Estimates, from a fitted model

For each compound: ML-estimated lattice parameter a [ångströms]; ML-estimated Young's modulus [gigapascals]; ML-estimated Debye temperature [kelvin]
OsLiRb$_3$O$_6$ (space group R-3c): 9.87 45.7 225
CuNiSc2 (space group Pm-3m): 3.680 118 374
GaH$_6$La (space group R-3m): 5.531 76 387
Os$_5$FeZr$_2$B$_2$ (space group P4/mbm): 9.58 361 380
FeInDy$_4$ (space group F-43m): 12.03 76 210
PdGd$_2$SrO$_5$ (space group P4/mbm): 6.68 168 375
AlRuNiMn (space group Fm-3m): 5.947 213 388
NiEuSb (space group P6$_3$/mmc): 4.539 86 226
Mg$_{0.95}$Co$_{0.05}$O (space group Fm-3m): 4.697 290 905
LaCs$_3$Se$_2$O$_9$ (space group P6$_3$/mmc): 6.43 42.6 229
CsSeO$_3$ (space group P6$_3$mc): 6.34 24.5 185
CaCr$_{0.7}$S$_{0.3}$O$_4$ (space group I4$_1$/amd): 7.54 73 416
Nb$_3$Sn$_4$KO$_{12}$ (space group R3c): 8.46 70 291
Pr2(Mn2Ge)3 (space group P-62m): 5.951 128 325
Sr$_3$SiC$_3$O$_3$ (space group P6$_3$/m): 7.92 93 368
Al$_{0.13}$Zr$_{0.87}$Ru (space group Pm-3m): 3.879 227 383
RbSmMn2 (space group R-3m): 5.095 27.1 148
Y2IrAl8 (space group P4/mmm): 4.670 165 457
Pd$_2$Zr$_2$Lu (space group P4$_2$/mnm): 5.628 80 201
Sr2ZnSe2F2 (space group I4/mmm): 4.149 81 296
Mo$_3$ZnCoO$_8$ (space group P6$_3$mc): 5.412 174 455
CoZrC (space group P6$_3$/mmc): 3.513 252 479
MoNbN (space group P4/nmm): 3.099 443 558
Co$_2$Ca (space group Fd-3m): 7.21 95 321
Zn0.97Al0.03O (space group P63mc): 3.232 119 432
PbMg (space group Pm-3m): 3.567 28.4 139
Co$_2$Ti$_{0.46}$V$_{0.54}$Sn (space group Fm-3m): 6.024 189 371
SZn$_2$Sn$_2$ (space group P4/nmm): 4.726 61 228
V$_2$O$_{2.84}$N$_{0.16}$ (space group R-3c): 6.67 212 591
Ho0.12Yb1.88Pb2O7 (space group Fd-3m): 10.85 179 360
Mg3SmP3 (space group P6_3/mmc): 4.237 101 402
Os$_{0.98}$Co$_{0.02}$Ge (space group P2$_1$3): 5.835 188 295